Approximate values from a learned model for known or invented materials (not first-principles results)

With ML-r2SCAN with HSE06's shift, we obtain for a-S76Ge24 (remark: a learned potential made the glass; this method failed a lab check) an estimated Tauc gap of 2.4 eV.

Calculations on a-S53Se28Ge14Si5 with ML-r2SCAN with HSE06's shift (remark: a learned potential made the glass; this method failed a lab check) yield an estimated Tauc gap of 2.1 eV.

With ML-r2SCAN with HSE06's shift, we obtain for amorphous Mg22Se76Te2 (remark: a learned potential made the glass; this method failed a lab check) an estimated Tauc gap of 1.7 eV.

Calculations on amorphous Al60Ta40 oxide with ML-r2SCAN with HSE06's shift (remark: a learned potential made the glass; this method failed a lab check) yield an estimated Tauc gap of 4.9 eV.

Calculations on amorphous Ge45As12S30Te13 with ML-r2SCAN with HSE06's shift (remark: a learned potential made the glass; this method failed a lab check) yield an estimated Tauc gap of 0.7 eV.

With ML-r2SCAN with HSE06's shift, we obtain for a-Te76Se16Si8 (remark: a learned potential made the glass; this method failed a lab check) an estimated Tauc gap of 0.7 eV.

With ML-r2SCAN with HSE06's shift, we obtain for a-Se53Sn37S10 (remark: a learned potential made the glass; this method failed a lab check) an estimated Tauc gap of 1.0 eV.

With ML-r2SCAN with HSE06's shift, we obtain for amorphous Hf77Pb13Bi10 oxide (remark: a learned potential made the glass; this method failed a lab check) an estimated Tauc gap of 4.0 eV.

Calculations on amorphous Si41Ni34Sr25 oxide with ML-r2SCAN with HSE06's shift (remark: a learned potential made the glass; this method failed a lab check) yield an estimated Tauc gap of 4.8 eV.

Calculations on a-HfO2-La2O3-Ta2O5-SrO (21.1 mol% La2O3, 10.5 mol% Ta2O5 and 9.2 mol% SrO, balance HfO2) with ML-r2SCAN with HSE06's shift (remark: a learned potential made the glass; this method failed a lab check) yield an estimated Tauc gap of 5.2 eV.

With ML-r2SCAN with HSE06's shift, we obtain for a-S41Li40Te19 (remark: a learned potential made the glass; this method failed a lab check) an estimated Tauc gap of 1.7 eV.

With ML-r2SCAN with HSE06's shift, we obtain for a-Te37Ge32S31 (remark: a learned potential made the glass; this method failed a lab check) an estimated Tauc gap of 0.8 eV.

Calculations on a-Bi2O3-PbO-ZnO (30.5 mol% PbO and 16.8 mol% ZnO, balance Bi2O3) with ML-r2SCAN with HSE06's shift (remark: a learned potential made the glass; this method failed a lab check) yield an estimated Tauc gap of 2.9 eV.

With ML-r2SCAN with HSE06's shift, we obtain for amorphous Hf73Al15La12 oxynitride with 34% N (remark: a learned potential made the glass; this method failed a lab check) an estimated Tauc gap of 3.7 eV.

Calculations on a-Hf0.52Al0.4Si0.08O0.72N0.72 with ML-r2SCAN with HSE06's shift (remark: a learned potential made the glass; this method failed a lab check) yield an estimated Tauc gap of 3.7 eV.

Calculations on amorphous Ta63Si29Sr8 oxide with ML-r2SCAN with HSE06's shift (remark: a learned potential made the glass; this method failed a lab check) yield an estimated Tauc gap of 4.9 eV.